Estimated by a model fitted to DFT

Ca2PI (0001) (R-3m) with a silver gallium telluride (101) (I-42d) overlayer | ML-r²SCAN+rVV10 | work of separation: 0.2 J/m²
tantalum monoboride (010) (Cmcm) with a cobalt aluminide (110) (Pm-3m) overlayer | ML-r²SCAN+rVV10 | work of separation: 4.8 J/m²
scandium (0001) deposited on molybdenum disilicide-structured molybdenum disilicide (001) | ML-r²SCAN+rVV10 (remark: this method has passed no lab check, and failed one on pairs that react) | work of separation: 3.9 J/m²
titanium (0001) deposited on N-ended antiperovskite-structured Ti3AlN (111) | ML-r²SCAN+rVV10 (remark: this method has passed no lab check, and failed one on pairs that react) | work of separation: 4.52 J/m²
TmTl (111) (Pm-3m) with an YAg (110) (Pm-3m) overlayer | ML-r²SCAN+rVV10 | work of separation: 1.94 J/m²
Pm-3m YPt3(100) on I4/mmm RbAgO(110) | ML-r²SCAN+rVV10 (remark: this method failed a lab check: work of separation) | work of separation: 1.16 J/m²
germanium dioxide (01-11) (P3121) with a gold (111) (Fm-3m) overlayer | ML-r²SCAN+rVV10 (remark: this method failed a lab check: work of separation) | work of separation: 1.28 J/m²
diyttrium carbide (0001) (R-3m) with a Nb3Te (111) (Pm-3n) overlayer | ML-r²SCAN+rVV10 | work of separation: 2.21 J/m²